According to ML-r²SCAN, Tl2CuNiF6 [I4/mmm] has an electron band mass of 4.4 m_0.

At the ML-r2SCAN+rVV10 level, a GaP (110) (F-43m)/CdS (110) (F-43m) stack (remark: this method failed a lab check) shows a work of separation of 1.18 J/m².

At the ML-r2SCAN+rVV10 level, a (110)-oriented surface of cubic Mn₂Zn₅Cu₅ [#218] shows a γ_surf of 1.69 J/m².

According to ML-r²SCAN, orthorhombic ScPdHg₂Ga [#63] has a shear modulus G of 22.8 GPa.

At the ML-r²SCAN level, hexagonal BaTiGe₃O₉ [#188] shows a hole mass of 3.5 m_0.

According to ML-r2SCAN+rVV10, Sb3CSe2 [P-3m1] has a predicted E_gap of 0.00 eV.

At the ML-r²SCAN level, hexagonal SrMn₃Fe₂ [#191] shows an incompressibility of 63 GPa.

At the ML-r2SCAN+rVV10 with HSE06 band edges level, a NbO (110) (Pm-3m) contact to AgIn₅Se₈ (001) (P-42m) (remark: this method failed a lab check) shows a barrier height Φ_Bn of 0.31 eV.

At the ML-r²SCAN level, rhombohedral Ca₉Pd₆H₂ [#148] (remark: without LO-TO splitting) shows a highest optical phonon frequency at Γ of 585 cm-1.

According to ML-r²SCAN, orthorhombic PtRhAs [#62] has a predicted E_gap of 0.00 eV.

According to ML-r²SCAN, Ca3MgS4 [I4/mmm] has a r2SCAN electronic dielectric constant of 4.78.

According to ML-r2SCAN+rVV10, a (01-18)-oriented surface of rhombohedral SmBiTe₃ [#160] (remark: 4f levels left out) has an IP of 5.08 eV.

According to ML-r2SCAN with HSE06 band edges, TaAl3 on ZnO(0001) (remark: this method failed a lab check) has a barrier height Φ_Bn of -0.64 eV.

At the ML-r2SCAN+rVV10 level, Na(110) on C(110) (diamond structure) (remark: this method failed a lab check) shows a work of separation of 1.76 J/m².

According to ML-r²SCAN, amorphous Si84Pt8P8 oxide (remark: a learned potential made the glass) has an ε(0) of 4.10.

According to ML-r²SCAN, a (10-14)-oriented surface of rhombohedral Y₂Hf₃Al [#166] has an adsorption energy E_ads of H at the r2SCAN level of -1.16 eV.